Machine-learning estimates, not calculations

Q: What does ML-estimated HSE06 give for bromine at the silicon position complexed with interstitial cobalt in 3C-SiC [F$\bar{4}$3m, No. 216]?
A: The association energy (Br$_{Si}$[0] + Co$_{i}$[1+] ⇌ (Br$_{Si}$-Co$_{i}$)[1+], positive if bound) is 0.85 eV.

Task: estimate the ML-estimated HSE06 result for interstitial chromium diffusion in monoclinic HfO$_2$ [P2$_1$/c, No. 14] (net charge 0).
Answer: migration barrier 2.61 eV

Task: estimate the surrogate HSE06 result for Lu on Al's site next to a vacancy of Al in α-Al2O3 [R-3c].
Answer: association energy (E$_F$ at the VBM, positive if bound) 0.33 eV

Q: What does surrogate HSE06 give for gallium at the molybdenum position complexed with rhenium at the molybdenum position in 2H-MoS$_2$ [P6$_3$/mmc, No. 194]?
A: The association energy (Ga$_{Mo}$[2-] + Re$_{Mo}$[1+] ⇌ (Ga$_{Mo}$-Re$_{Mo}$)[1-], positive if bound) is 0.89 eV.